{"formula": "BiInO3/BaSn0.5Hf0.5O3 heterostructure grown on KNbO3(001)", "xc": "an ML model of a dielectric-dependent hybrid+SOC", "remark": "this method failed a lab check", "electron barrier from the first layer into the second [eV]": 2.04}
{"formula": "SrSn0.25Ti0.75O3/Sr0.5Pb0.5Hf0.5Ti0.5O3 on NdScO3(001)", "xc": "an ML model of a dielectric-dependent hybrid+SOC", "remark": "this method failed a lab check", "electron barrier from the first layer into the second [eV]": 0.58}
{"formula": "Sr0.5Pb0.5Zr0.25Ti0.75O3/SrSnO3 heterostructure grown on PrScO3(001)", "xc": "an ML model of a dielectric-dependent hybrid+SOC", "remark": "this method failed a lab check", "electron barrier from the first layer into the second [eV]": 0.10}
{"formula": "β-Ga1.25Al0.75O3/β-In0.25Al0.75GaO3 heterostructure grown on β-Al1.25In0.25Ga0.5O3(001)", "xc": "an ML model of a dielectric-dependent hybrid+SOC", "remark": "this method failed a lab check", "electron barrier from the first layer into the second [eV]": -0.24}
{"formula": "KSb0.5Nb0.5O3/LaY0.5Ga0.5O3 heterostructure grown on NdScO3(001)", "xc": "an ML model of a dielectric-dependent hybrid+SOC", "remark": "this method failed a lab check", "electron barrier from the first layer into the second [eV]": 2.66}
{"formula": "β-AlGaO3/β-Ga2O3 heterostructure grown on β-AlIn0.25Ga0.75O3(−201)", "xc": "an ML model of a dielectric-dependent hybrid+SOC", "remark": "this method failed a lab check", "electron barrier from the first layer into the second [eV]": -0.84}
{"formula": "β-In0.25Al0.75GaO3/β-AlGaO3 heterostructure grown on β-Al0.75Ga1.25O3(−201)", "xc": "an ML model of a dielectric-dependent hybrid+SOC", "remark": "this method failed a lab check", "electron barrier from the first layer into the second [eV]": 0.37}
{"formula": "SrZrO3/Sr0.5Ba0.5HfO3 heterostructure grown on SrTiO3(001)", "xc": "an ML model of a dielectric-dependent hybrid+SOC", "remark": "this method failed a lab check", "electron barrier from the first layer into the second [eV]": 0.07}
{"formula": "AgSbO3/Ba0.5Ca0.5TiO3 on CaHfO3(001)", "xc": "an ML model of a dielectric-dependent hybrid+SOC", "remark": "this method failed a lab check", "electron barrier from the first layer into the second [eV]": 1.87}
{"formula": "β-Al0.5In0.25Ga1.25O3/β-Ga0.5Al1.5O3 heterostructure grown on β-Al0.25In0.25Ga1.5O3(001)", "xc": "an ML model of a dielectric-dependent hybrid+SOC", "remark": "this method failed a lab check", "electron barrier from the first layer into the second [eV]": 1.00}
{"formula": "SrHf0.5Ti0.5O3/SrSnO3 on SrZrO3(001)", "xc": "an ML model of a dielectric-dependent hybrid+SOC", "remark": "this method failed a lab check", "electron barrier from the first layer into the second [eV]": -1.00}
{"formula": "β-Ga1.75In0.25O3/β-Ga0.75Al1.25O3 heterostructure grown on β-Ga2O3(−201)", "xc": "an ML model of a dielectric-dependent hybrid+SOC", "remark": "this method failed a lab check", "electron barrier from the first layer into the second [eV]": 1.06}
{"formula": "β-Al0.75In0.5Ga0.75O3/β-In0.25Al0.75GaO3 heterostructure grown on β-Al0.75Ga1.25O3(001)", "xc": "an ML model of a dielectric-dependent hybrid+SOC", "remark": "this method failed a lab check", "electron barrier from the first layer into the second [eV]": 0.46}
{"formula": "BaSnO3/LaSc0.5In0.5O3 on PbSnO3(001)", "xc": "an ML model of a dielectric-dependent hybrid+SOC", "remark": "this method failed a lab check", "electron barrier from the first layer into the second [eV]": 3.65}
{"formula": "BiScO3/BaSn0.5Ge0.5O3 on LaScO3(001)", "xc": "an ML model of a dielectric-dependent hybrid+SOC", "remark": "this method failed a lab check", "electron barrier from the first layer into the second [eV]": -2.38}
{"formula": "K0.5Ag0.5Ta0.75Nb0.25O3/KTaO3 on LaScO3(001)", "xc": "an ML model of a dielectric-dependent hybrid+SOC", "remark": "this method failed a lab check", "electron barrier from the first layer into the second [eV]": 0.17}
{"formula": "β-AlGaO3/β-Ga1.25Al0.75O3 heterostructure grown on β-Al0.25Ga1.75O3(−201)", "xc": "an ML model of a dielectric-dependent hybrid+SOC", "remark": "this method failed a lab check", "electron barrier from the first layer into the second [eV]": -0.26}
{"formula": "KNb0.25Ta0.75O3/SrSn0.5Hf0.5O3 heterostructure grown on Ba0.5Pb0.5Hf0.75Sn0.25O3(001)", "xc": "an ML model of a dielectric-dependent hybrid+SOC", "remark": "this method failed a lab check", "electron barrier from the first layer into the second [eV]": 2.71}
{"formula": "KTa0.25Nb0.75O3/Sr0.5Ca0.5ZrO3 on BaSnO3(001)", "xc": "an ML model of a dielectric-dependent hybrid+SOC", "remark": "this method failed a lab check", "electron barrier from the first layer into the second [eV]": 2.47}
{"formula": "KTaO3/Ca0.5Ba0.5TiO3 heterostructure grown on AgNbO3(001)", "xc": "an ML model of a dielectric-dependent hybrid+SOC", "remark": "this method failed a lab check", "electron barrier from the first layer into the second [eV]": -0.03}
{"formula": "PbHf0.75Zr0.25O3/PbTiO3 heterostructure grown on YInO3(001)", "xc": "an ML model of a dielectric-dependent hybrid+SOC", "remark": "this method failed a lab check", "electron barrier from the first layer into the second [eV]": -0.63}
{"formula": "BaZrO3/PbGe0.25Ti0.75O3 heterostructure grown on SrTiO3(001)", "xc": "an ML model of a dielectric-dependent hybrid+SOC", "remark": "this method failed a lab check", "electron barrier from the first layer into the second [eV]": -1.35}
{"formula": "β-AlIn0.25Ga0.75O3/β-Al1.5In0.5O3 on β-Al0.5In0.5GaO3(001)", "xc": "an ML model of a dielectric-dependent hybrid+SOC", "remark": "this method failed a lab check", "electron barrier from the first layer into the second [eV]": 0.30}
{"formula": "SrZr0.25Hf0.75O3/BiYO3 on PrScO3(001)", "xc": "an ML model of a dielectric-dependent hybrid+SOC", "remark": "this method failed a lab check", "electron barrier from the first layer into the second [eV]": -1.11}